| formula | space group | functional | shear modulus μ [GPa] |
|---|---|---|---|
| Mn2GaNbO6 | P21/c | ML-r2SCAN meta-GGA | 87 |
| LaCo2GaN | Cm | ML-r2SCAN meta-GGA | 53 |